Learned estimates of DFT results for real and hypothetical materials (not first-principles results):

WIr3 contact on AlN(0001)
functional: ML-r²SCAN with HSE06 band edges
remark: this method failed a lab check
electron barrier: 3.35 eV

VP4 contact on AlP(001)
functional: ML-r²SCAN with HSE06 band edges
remark: this method failed a lab check
electron barrier: 0.73 eV

ScB12 contact on GaN(10-10)
functional: ML-r²SCAN with HSE06 band edges
remark: this method failed a lab check
electron barrier: 0.73 eV

ZrNi2Ga contact on Si(111)
functional: ML-r²SCAN with HSE06 band edges
remark: this method failed a lab check
electron barrier: 0.37 eV

ZrRu2 on GaAs(001)
functional: ML-r²SCAN with HSE06 band edges
remark: this method failed a lab check
electron barrier: 0.52 eV

Ta2AlC contact on AlSb(001)
functional: ML-r²SCAN with HSE06 band edges
remark: this method failed a lab check
electron barrier: 0.78 eV

RhSn contact on AlGaN2(000-1)
functional: ML-r²SCAN with HSE06 band edges
remark: this method failed a lab check
electron barrier: 2.63 eV

YIr contact on AlGaAs2(001)
functional: ML-r²SCAN with HSE06 band edges
remark: this method failed a lab check
electron barrier: 0.62 eV

HfIr3 contact on GaAs(100)
functional: ML-r²SCAN with HSE06 band edges
remark: this method failed a lab check
electron barrier: 0.56 eV

YIr contact on Si(111), with Ga segregated at the interface
functional: ML-r²SCAN with HSE06 band edges
remark: this method failed a lab check
electron barrier: 0.43 eV

TaSi2 on O-terminated diamond(110)
functional: ML-r²SCAN with HSE06 band edges
remark: this method failed a lab check
electron barrier: 2.89 eV

ZrIr2 on AlGaN2(000-1)
functional: ML-r²SCAN with HSE06 band edges
remark: this method failed a lab check
electron barrier: 1.66 eV

ZrPd3 contact on c-BN(110)
functional: ML-r²SCAN with HSE06 band edges
remark: this method failed a lab check
electron barrier: 2.80 eV

RuO2 contact on AlSb(001)
functional: ML-r²SCAN with HSE06 band edges
remark: this method failed a lab check
electron barrier: 1.26 eV

VRh contact on ZnO(10-10)
functional: ML-r²SCAN with HSE06 band edges
remark: this method failed a lab check
electron barrier: -0.12 eV

Pt3Te4 contact on AlGaN2(000-1)
functional: ML-r²SCAN with HSE06 band edges
remark: this method failed a lab check
electron barrier: 3.17 eV

Pd3Sn contact on Ga2AsSb(110)
functional: ML-r²SCAN with HSE06 band edges
remark: this method failed a lab check
electron barrier: 0.17 eV

YGa2 contact on AlN(10-10)
functional: ML-r²SCAN with HSE06 band edges
remark: this method failed a lab check
electron barrier: 2.42 eV

TiSi2 contact on α-Ga2O3(0001)
functional: ML-r²SCAN with HSE06 band edges
remark: this method failed a lab check
electron barrier: 0.22 eV

YNi5 on Ge(111)
functional: ML-r²SCAN with HSE06 band edges
remark: this method failed a lab check
electron barrier: 0.49 eV

ZrBi contact on InAlP2(110)
functional: ML-r²SCAN with HSE06 band edges
remark: this method failed a lab check
electron barrier: 0.93 eV

ZrMo2 contact on Ge(110)
functional: ML-r²SCAN with HSE06 band edges
remark: this method failed a lab check
electron barrier: 0.50 eV

ZrCr2 contact on AlN(10-10)
functional: ML-r²SCAN with HSE06 band edges
remark: this method failed a lab check
electron barrier: 2.54 eV

YSn3 on AlN(0001)
functional: ML-r²SCAN with HSE06 band edges
remark: this method failed a lab check
electron barrier: 2.41 eV

Lu3Si5 contact on AlGaN2(000-1)
functional: ML-r²SCAN with HSE06 band edges
remark: this method failed a lab check
electron barrier: 1.22 eV

Zr3Au contact on AlN(10-10)
functional: ML-r²SCAN with HSE06 band edges
remark: this method failed a lab check
electron barrier: 2.43 eV

FeSn contact on AlN(10-10)
functional: ML-r²SCAN with HSE06 band edges
remark: this method failed a lab check
electron barrier: 2.68 eV

Ru2B3 on GaP(001)
functional: ML-r²SCAN with HSE06 band edges
remark: this method failed a lab check
electron barrier: 1.17 eV

ZrNi3 contact on ZnTe(001)
functional: ML-r²SCAN with HSE06 band edges
remark: this method failed a lab check
electron barrier: 1.15 eV

RhPb2 contact on 3C-SiC(100)
functional: ML-r²SCAN with HSE06 band edges
remark: this method failed a lab check
electron barrier: 0.72 eV

Er2Pt on AlGaAs2(001)
functional: ML-r²SCAN with HSE06 band edges
remark: this method failed a lab check; 4f levels left out
electron barrier: 0.50 eV

CoGa3 contact on In2AsP(001)
functional: ML-r²SCAN with HSE06 band edges
remark: this method failed a lab check
electron barrier: -0.04 eV